Estimates, from a fitted model

compound | ML-estimated thermal conductivity [W/(m K)]
PbS2 1.46
Cr6ZnTe10 1.74
Pt3VCu3Se 8.5
K6Mg10W3Se8S14 1.16
NaP2 2.01
SbNiTe 24.5
Zr0.72Cr0.28O1.9091 4.23
Ru2Ag3Ga3Se3O7 1.47
Zr0.59Nb0.41CoSb 8.4
Sb8S3 1.09
CrNbAs 6.2
GaEu3Ge3 1.43
BiKTe2 0.78
Ag2CdRbI5 0.230
V3Mg2Cs9Se14 0.54
K1.96Rb0.04O2 1.51
NiC2 37.1
Rb2Zn3GeN4 3.49
Ni3Sr2S2 3.40
Zr1.2Ti0.8O4 3.83
CrFeSb 5.00
MnKCsCl4 0.88
EuMgSiSnS6 1.08
Nb0.7191V0.0459B2 51
NbGd3O7 0.99
Sr0.97Mg0.03CO3 (space group R-3c, rhombohedral) 1.34
Bi2Mn3 1.95
WPb2Gd2O10 2.20
Ca4Sm0.25Gd0.75B3O10 2.06
CoSr3Br6Cl2 0.77
Lu1.98Yb0.02O3 9.5
Cr2SeO2 6.2